Estimates for ideal, clean interfaces

formula, functional, remark, work of separation [J/m²]
Hf(0001) deposited on NbB(111), ML-r2SCAN+rVV10, "this method has passed no lab check, and failed one on pairs that react", 4.7
cubic Pd3Sn(111)/orthorhombic TiGe2(010), ML-r2SCAN+rVV10, -, 2.7
Fd-3m ZrW2(100) on Fdd2 Ag2O3(010), ML-r2SCAN+rVV10, this method failed a lab check: work of separation, 10
cubic ZnAl2O4(100)/cubic NaCl(100), ML-r2SCAN+rVV10, -, 0.8
tetragonal Ti5Se4(100)/CrB-type TaB(010), ML-r2SCAN+rVV10, -, 2.3
hexagonal GaS(0001)/orthorhombic InS(101), ML-r2SCAN+rVV10, -, 0.3
cubic YPd3(110)/cubic GaAs(100), ML-r2SCAN+rVV10, this method failed a lab check: work of separation, 2.5
t-ZrO2(001)/brownmillerite Ca2Al2O5(110), ML-r2SCAN+rVV10, -, 1.5
B2 YbIn(110)/D03 LaMg3(110), ML-r2SCAN+rVV10, -, 2
hexagonal MoP(10-11)/rhombohedral KLaTe2(0001), ML-r2SCAN+rVV10, this method failed a lab check: work of separation, 0.3
cubic NaBr(110)/tetragonal Pr2O2Te(103), ML-r2SCAN+rVV10, -, 0.5
cubic RuS2(100)/orthorhombic perovskite NaMgF3(101), ML-r2SCAN+rVV10, -, 0.6